K3H6TeO6Cl3 (R-3c), (11-20) surface, from the bulk band edges / ML-HSE06 / ionization energy: 7.0 eV
cubic thallium niobium fluoride TlNbF₆ (No. 225), (3 1 1) face, from the bulk band edges / ML-r2SCAN / ionization energy: 8.5 eV
rhombohedral AlGeTe₃ (No. 148), (10-14) face, from the bulk band edges / ML-HSE06 / ionization energy: 5.8 eV
Al2Si2O7 (C2/m), (010) surface, from the bulk band edges / ML-r2SCAN / ionization energy: 7.6 eV
triclinic silver tungsten oxide Ag₂W₂O₇ (No. 2), (0 1 0) face, from the bulk band edges / ML-r2SCAN / ionization energy: 6.6 eV
orthorhombic Sr₂In₂Se₄S (No. 19), (0 0 1) face, from the bulk band edges / ML-r2SCAN+rVV10 / ionization energy: 6.0 eV
orthorhombic Pt₂SiS₂ (No. 60), (0 1 0) face, from the bulk band edges / ML-HSE06 / ionization energy: 6.2 eV
orthorhombic InSbO₄ (No. 65), (1 0 0) face, from the bulk band edges / ML-HSE06 / ionization energy: 8.8 eV
rhombohedral ordered PbSe₀.₅S₀.₅ (No. 166), (10-11) face, from the bulk band edges / ML-r2SCAN+rVV10 / ionization energy: 4.4 eV
triclinic strontium tantalum oxide Sr₂Ta₂O₇ (No. 2), (1 0 0) face, from the bulk band edges / ML-HSE06 / ionization energy: 7.1 eV
orthorhombic rubidium lithium uranium sulfide RbLiUS₃ (No. 63), (1 3 1) face, from the bulk band edges / ML-HSE06 / ionization energy: 5.2 eV
Ba2ZnZrTe5 (Cmc21), (010) surface, from the bulk band edges / ML-HSE06 / ionization energy: 5.6 eV
monoclinic Zn₃MnO₂(BO₃)₂ (No. 12), (2 0 -1) face, from the bulk band edges / ML-r2SCAN+U / ionization energy: 7.0 eV
triclinic W₃SO₈ (No. 2), (0 0 1) face, from the bulk band edges / ML-HSE06 / ionization energy: 7.4 eV
monoclinic calcium beryllium phosphide CaBe₅P₄ (No. 10), (1 0 -1) face, from the bulk band edges / ML-r2SCAN+rVV10 / ionization energy: 4.2 eV
palmierite-type Ba₃(PO₄)₂, (10-11) face, from the bulk band edges / ML-HSE06 / ionization energy: 5.4 eV
monoclinic barium tungsten oxide BaW₃O₁₀ (No. 14), (1 0 0) face, from the bulk band edges / ML-r2SCAN / ionization energy: 7.6 eV
orthorhombic magnesium potassium arsenide MgK₂As₂ (No. 52), (0 0 1) face, from the bulk band edges / ML-r2SCAN / ionization energy: 1.9 eV
Al4TiO8 (C2/m), (100) surface, from the bulk band edges / ML-r2SCAN+rVV10 / ionization energy: 8.4 eV
triclinic SrMg₃SiN₄ (No. 1), (0 1 -1) face, from the bulk band edges / ML-HSE06 / ionization energy: 3.6 eV
triclinic Bi₂BSe₂BrCl₄ (No. 2), (0 1 0) face, from the bulk band edges / ML-HSE06 / ionization energy: 6.8 eV
Bi2Se3S (P-1), (-111) surface, from the bulk band edges / ML-HSE06 / ionization energy: 5.6 eV
monoclinic Ca₂O(SeO₄) (No. 12), (1 0 0) face, from the bulk band edges / ML-HSE06 / ionization energy: 7.3 eV
monoclinic LaYI₂Cl₂O (No. 11), (0 0 1) face, from the bulk band edges / ML-r2SCAN / ionization energy: 6.9 eV